- Th₂N₃H in No. 156: ML-r²SCAN hole DOS effective mass 2.15 m0
- Sr3LaInS6 in R-3c: ML-r²SCAN+rVV10 hole DOS effective mass 4.8 m0
- Mn2BrCl3 in C2/m: ML-r²SCAN+U+rVV10 hole DOS effective mass 4.1 m0
- Na₄LaNbO₆ in No. 1: ML-r²SCAN hole DOS effective mass 12.7 m0
- AlCrO₄F in No. 58: ML-r²SCAN+rVV10 hole DOS effective mass 4.4 m0
- FrNbMoO₄F₄ in No. 4: ML-r²SCAN hole DOS effective mass 9.4 m0
- CaAt₂ (calcium astatide) in No. 164: ML-r²SCAN+rVV10 hole DOS effective mass 1.20 m0
- Tb2Ge2O7 in Cmcm: ML-r²SCAN hole DOS effective mass 4.4 m0